| Compound | Space group | Case | Theory | Surface energy [J m⁻²] |
|---|---|---|---|---|
| LaMoO4Cl | P21/c | (10-1) surface | ML-r2SCAN meta-GGA | 0.4 |
| Ti2Ta2AlC3 | P63/mmc | (21-30) surface | ML-r2SCAN meta-GGA | 2.5 |
| AlAu4Pd5 (131) | Cmmm | - | ML-DFT (PBEsol) | 1.4 |
| TiCuTe2 (110) | I-42d | - | ML-r2SCAN meta-GGA | 0.3 |
| Cu2Pb(AsO4)2 | R-3m | (0001) surface | ML-DFT (PBEsol) | 0.3 |
| Zn7Si7Ni2 (111) | C2/m | - | ML-r2SCAN meta-GGA | 0.9 |
| HCu3Ni4 (101) | I4/mmm | - | ML-r2SCAN meta-GGA | 1.9 |
| ZnIr4Zr (110) | P4/mmm | - | ML-r2SCAN meta-GGA | 2.2 |